Estimates, from a fitted model

Columns: ML-estimated band gap [eV]; ML-estimated thermal conductivity κ [W/(cm K)]; ML-estimated high-frequency relative permittivity; ML-estimated Young's modulus [gigapascals]
CsSe2: 1.61, 0.0057, 4.94, 16.5
Sr2AsSbSe5 (P21): 1.31, 0.0055, 8.8, 43.1
K0.01Ga0.99As0.99Se0.01: 1.36, 0.190, 11.0, 104
Al0.04Kr0.96: 10.55, 0.0248, 2.35, 4.71
Mg(ScO2)2: 5.87, 0.115, 3.60, 205
Cl7I3Pb: 2.15, 0.0057, 4.22, 12.8
Bi2Te2.95Se0.05: 0.18, 0.0134, 34.8, 47.3
Cs2Ta15O32: 0.38, 0.0249, 7.7, 183
K2NiS2: 1.72, 0.0204, 3.97, 33.2
rhombohedral LiLaSe2 (R-3m, No. 166): 2.63, 0.0181, 5.9, 58
monoclinic calcium pyroarsenate (C2/m, No. 12): 5.31, 0.0475, 2.96, 113
InP2NO5: 4.42, 0.0433, 2.83, 106
CaIn0.8Al0.2Te2: 1.12, 0.0068, 8.7, 42.6
Al0.24Ga0.76P: 2.34, 0.300, 8.6, 133
Ca0.43Ba2.57CoTa2O9: 2.91, 0.0208, 4.40, 196
KZn10SbP6: 1.00, 0.0175, 11.2, 69
LiTc12Br25: 1.87, 0.0147, 5.2, 19.7
Ge0.99Si0.01C: 2.54, 3.08, 7.3, 363
orthorhombic Ge0.4Sn0.6S (Pnma, No. 62): 1.30, 0.0099, 11.9, 48.4
B6BrH5Se: 4.25, 0.0254, 3.40, 23.2
SnP2S9: 2.40, 0.0160, 5.1, 22.8
Ba1.92Rh0.08SnAs4S10: 1.93, 0.0072, 6.0, 35.6
RuSe0.03S1.97: 1.37, 0.172, 13.2, 314
N0.97As0.03: 6.42, 0.0147, 1.94, 5.7
FeSb2H15C5Cl3.76O0.24: 2.81, 0.0140, 3.12, 12.0
Ni4Sb2O9: 2.78, 0.100, 4.15, 209
CsNbS2O7: 3.80, 0.0152, 3.20, 39.8
Al0.8In0.2As0.173Sb0.827: 1.43, 0.056, 10.5, 72
AlSb0.92P0.08: 1.61, 0.172, 10.0, 78
Sr2ZnOsO6: 0.93, 0.0216, 7.7, 117
B24Te3Cl16: 2.89, 0.0488, 4.23, 32.0
monoclinic MnH2C2BrN3 (P21/c, No. 14): 3.85, 0.0281, 3.35, 29.4